triclinic Li3MnCr7Ru21 [P-1]; ML-DFT-r2SCAN; direction-averaged coefficient of linear thermal expansion (CLTE) at 300 K 8.7 ppm/K